Machine-learning estimates, not calculations

1. cubic C (Fd3̄m, no. 227), vacancy-assisted diffusion of substitutional tellurium on carbon sites, diamond-cubic, doubly negative: surrogate DFT-r2SCAN migration barrier 9.77 eV
2. hexagonal SiC (P6₃mc, no. 186), migration of the manganese interstitial, 4H, triply positive: ML-DFT-r2SCAN migration barrier 2.96 eV
3. cubic Si (Fd3̄m, no. 227), vacancy-assisted diffusion of substitutional bromine on silicon sites, diamond-cubic, singly negative: ML-DFT-r2SCAN migration barrier 1.86 eV
4. rhombohedral AlLaO₃ (R3̄c, no. 167), migration of the hafnium interstitial, rhombohedral, doubly positive: ML-estimated DFT-HSE06 migration barrier 1.79 eV
5. orthorhombic HfO₂ (Pca2₁, no. 29), migration of the palladium interstitial, polar orthorhombic, singly positive: ML-predicted DFT-r2SCAN migration barrier 1.78 eV
6. hexagonal BeO (P6₃mc, no. 186), migration of the carbon interstitial, wurtzite, net charge 0: surrogate DFT-r2SCAN migration barrier 1.89 eV
7. cubic Ge (Fd3̄m, no. 227), migration of the bromine interstitial, diamond-cubic, singly negative: ML-estimated DFT-HSE06 migration barrier 1.09 eV
8. hexagonal GaN (P6₃mc, no. 186), migration of the zirconium interstitial, wurtzite, doubly positive: estimated DFT-r2SCAN migration barrier 1.73 eV
9. orthorhombic Si₂N₂O (Cmc2₁, no. 36), migration of the tin interstitial, orthorhombic, doubly positive: ML-DFT-HSE06 migration barrier 0.95 eV
10. tetragonal GeO₂ (P4₂/mnm, no. 136), migration of the manganese interstitial, rutile, triply positive: ML-predicted DFT-HSE06 migration barrier 1.06 eV
11. cubic ZnTe (F4̄3m, no. 216), vacancy-assisted diffusion of substitutional zirconium on zinc sites, zinc-blende, net charge 0: surrogate DFT-r2SCAN migration barrier 1.48 eV
12. monoclinic ZrO₂ (P2₁/c, no. 14), migration of the vanadium interstitial, monoclinic, singly positive: estimated DFT-r2SCAN migration barrier 2.71 eV
13. trigonal SiO₂ (P3₂21, no. 154), migration of the selenium interstitial, α-quartz, doubly negative: surrogate DFT-HSE06 migration barrier 0.64 eV
14. cubic Al₅Y₃O₁₂ (Ia3̄d, no. 230), migration of the rhenium interstitial, garnet, doubly positive: ML-estimated DFT-r2SCAN migration barrier 1.33 eV
15. tetragonal SnO₂ (P4₂/mnm, no. 136), vacancy-assisted diffusion of substitutional sulfur on oxygen sites, rutile, net charge 0: ML-estimated DFT-r2SCAN migration barrier 3.11 eV
16. cubic ZnS (F4̄3m, no. 216), migration of the tellurium interstitial, zinc-blende, doubly positive: ML-DFT-r2SCAN migration barrier 1 eV
17. cubic CdTe (F4̄3m, no. 216), migration of the barium interstitial, zinc-blende, doubly positive: estimated DFT-HSE06 migration barrier 1.05 eV
18. cubic Mo (Im3̄m, no. 229), vacancy-assisted diffusion of substitutional bromine on molybdenum sites, bcc: surrogate DFT-r2SCAN migration barrier 1.48 eV
19. YOF (R-3m), Mn migration by the vacancy mechanism, rhombohedral, on Y's site, paired with a vacancy of Y, charge -3: surrogate DFT-HSE06 migration barrier 2.77 eV
20. hexagonal BN (P6₃/mmc, no. 194), migration of the rhenium interstitial, hexagonal, triply positive: ML-predicted DFT-r2SCAN migration barrier 0.86 eV
21. MoS2 (P63/mmc), W migration by the interstitial mechanism, bulk 2H, charge +2: ML-predicted DFT-r2SCAN migration barrier 1.23 eV